Estimated by a model fitted to DFT

{"formula": "HfO2", "sg": "Pca21", "case": "vacancy-mediated Fe diffusion on the Hf sublattice, polar orthorhombic, 5- charge state", "xc": "estimated HSE06", "migration barrier [eV]": 2.43}
{"formula": "4H-SiC", "sg": "P63mc", "case": "Ga on Si's site next to vanadium (V, which isn't a vacancy) on Si's site", "xc": "ML-estimated HSE06", "pairing energy (energy released on pairing) for Ga_{Si}^{-1} + vanadium_{Si}^{-1} ⇌ (Ga_{Si}-vanadium_{Si})^{-2} [eV]": -0.48}